# Surrogate-model predictions for materials that may not exist

ML-r2SCAN+U and HSE06 run on MnTi(BO3)2 [No. 148] finished: ε(0) = 15.1
ML-r2SCANh run on ScSbO4 [No. 88] finished: ε(0) = 20.9
ML-r2SCAN run on NaLuZn2F8 (sodium lutetium zinc fluoride) [No. 97] finished: ε(0) = 8.3
ML-r2SCAN run on KGeON [Pca21] finished: ε(0) = 8.0
ML-r2SCAN+U+rVV10, with HSE06's ε∞ run on Tm2Mo3O12 (thulium molybdenum oxide) [No. 61] finished: ε(0) = 7.8
ML-r2SCAN run on Rb6Si10O23 [No. 189] finished: ε(0) = 6.06
ML-r2SCAN run on ZnPt3O6 (zinc platinum oxide) [No. 65] finished: ε(0) = 15.8
ML-r2SCAN and r2SCAN+rVV10 run on Rb3Ga5As14 (rubidium gallium arsenide) [No. 195] finished: ε(0) = 14.5
ML-r2SCANh run on sodium dineptunate [No. 14] finished: ε(0) = 11.8
ML-r2SCAN run on Dy3In2BiO9 [I4/mmm] finished: ε(0) = 34.5
ML-HSE06 run on CsAlSiO4 [No. 2] finished: ε(0) = 6.9
ML-r2SCAN and r2SCAN+rVV10 run on Ga7As5Se3 [No. 198] finished: ε(0) = 12.7